Estimated by a model fitted to DFT

Compound, Theory, Remark, Work of separation [J/m²]
Pnma SrNbO3(100) on Cmcm YSi(111), ML-r²SCAN+rVV10, -, 1.71
interface between Sr (001) and ZnWO4 (010) (wolframite structure), ML-r²SCAN+rVV10, this method failed a lab check: a work of adhesion's change between two substrates, 1.36
interface between Cu (001) and ZnTiO3 (0001) (ilmenite structure), ML-r²SCAN+rVV10, this method failed a lab check: a work of adhesion's change between two substrates, 1.26
CaF2 (111) grown on HgF2 (111), ML-r²SCAN+rVV10, -, 1.18
As (0001) grown on ScAlN2 (010) [wurtzite (10-10)], ML-r²SCAN+rVV10, this method failed a lab check: work of separation, 1.03
interface between Al (001) and C-terminated Ti3AlC (001) (antiperovskite structure), ML-r²SCAN+rVV10, "this method has passed no lab check, and failed one on pairs that react", 2.5
CeO2 (111) grown on SnTe (111), ML-r²SCAN+rVV10, -, 0.53
NdMg2 (111) grown on CoSn (0001), ML-r²SCAN+rVV10, -, 3.16
Ti5Al2C3 (0001) grown on hexagonal CdS (10-10), ML-r²SCAN+rVV10, this method failed a lab check: work of separation, 2.48
ScSi (010) grown on Sr2Si (010), ML-r²SCAN+rVV10, this method failed a lab check: work of separation, 1.18
R-3c InF3(0001) on Pnma ScAlO3(110), ML-r²SCAN+rVV10, -, 1.6
ScGe (111) grown on HfMo2 (100), ML-r²SCAN+rVV10, -, 3.54
VTc (110) grown on NbSi2 (0001), ML-r²SCAN+rVV10, -, 5.01
PdSe (100) grown on Rb2PtCl6 (111), ML-r²SCAN+rVV10, -, 0.37
NiAl(110) on SiO2(111) (α-cristobalite structure), ML-r²SCAN+rVV10, this method failed a lab check: a work of adhesion's change between two substrates, 0.8
CuSe2 (101) grown on ZnGa2Te4 (100), ML-r²SCAN+rVV10, this method failed a lab check: work of separation, 0.26
HfW2 (111) grown on PtSn2 (110), ML-r²SCAN+rVV10, -, 3.3
PtGe2 (110) grown on HoS (100), ML-r²SCAN+rVV10, -, 1.44
Y2GeO5 (10-1) grown on Ba2ZnAs2 (010), ML-r²SCAN+rVV10, -, 1.09
Pt5Se4 (001) grown on InGaP2 (100) [zincblende (110)], ML-r²SCAN+rVV10, this method failed a lab check: work of separation, 0.84
interface between Al (001) and TiO2 (001) (brookite structure), ML-r²SCAN+rVV10, this method failed a lab check: a work of adhesion's change between two substrates, 1.32
SrHg (110) grown on NbIr3 (111), ML-r²SCAN+rVV10, -, 2.66
Ta (111) grown on LaS (100), ML-r²SCAN+rVV10, -, 2.26
P63mc ZnS(10-10) [4H polytype] on Cmm2 V2MoO8(010), ML-r²SCAN+rVV10, -, 0.94
Sr2TiO4 (001) grown on Cu2CdSnS4 (001), ML-r²SCAN+rVV10, -, 0.81
Ti2AlC (0001) grown on Mg2Si (111), ML-r²SCAN+rVV10, this method failed a lab check: work of separation, 2.18
P63/mmc V2AlC(0001) on Fm-3m LiH(100), ML-r²SCAN+rVV10, this method failed a lab check: work of separation, 1.61
P6/mmm SrPd5(10-10) on P63/mmc V2AlC(0001), ML-r²SCAN+rVV10, -, 4.56
WB2 (0001) grown on NdHg (100), ML-r²SCAN+rVV10, -, 3.54
P6/mmm SrPd5(10-10) on P6/mmm AlB2(0001), ML-r²SCAN+rVV10, -, 4.53
Nb2Se3 (10-1) grown on BeTe (110), ML-r²SCAN+rVV10, this method failed a lab check: work of separation, 0.28
cubic CdS (110) grown on Bi2O2Se (103), ML-r²SCAN+rVV10, -, 0.72